Provenance: each value below was estimated by a machine-learned model emulating the named method, and none was calculated or measured. Some random noise has been added.

For one Sc atom in an interstitial position at the interface that SiGe (100) forms with Mg (remark: an idealized interface), the segregation energy (minimum dopant energy over interface sites minus its energy within the semiconductor) at the surrogate DFT-r2SCAN level of theory is -2.18 eV.
The surrogate DFT-HSE06 prediction for the pairwise binding energy of the B_Mo substitutional defect with the vanadium adatom as its nearest neighbour in MoSe₂ monolayer (remark: all defects neutral) is 4.52 eV.
If surrogate DFT-r2SCAN is used for Mg on the Si sublattice at the plane of contact between a-ErLaO₃ and Si (100) (remark: an idealized interface; a learned potential made the glass), the resulting segregation energy is -1.0 eV.
The entry for an extra F atom between lattice sites at the boundary between Si (111) and a film of CaAl₂ (remark: an idealized interface) records the surrogate DFT-r2SCAN segregation energy per dopant atom as about -3.9 eV.
Surrogate DFT-HSE06 puts the incremental interstitial binding energy for an interstitial W atom attached to a cluster of two Se substituted next to a vacancy in diamond cubic Si (remark: all defects neutral) at 2.3 eV.
We report the surrogate DFT-r2SCAN interface segregation energy for interstitial Sc at the interface between NiSi and Ge (110) (remark: an idealized interface) as -2.6 eV.
In the surrogate DFT-HSE06 description of F on Si's site next to Zr on Si's site in zinc-blende SiGe (F-43m, an ordered alloy), the pair binding energy for neutral defects (> 0 is attractive) is about 1.8 eV.
System: the Ni_i defect at an interface site in the ScNi₂Ga/Si (100) stack (remark: an idealized interface); functional: surrogate DFT-r2SCAN; energy of segregation (dopant at the optimal interface site minus dopant in the semiconductor): about -1.2 eV.
For an antimony–tantalum defect pair (Sb_Ge–Ta_i) in diamond-cubic Ge, surrogate DFT-HSE06 gives the E_bind for neutral pair from neutral constituents (isolated defects minus complex) as about 0.5 eV.
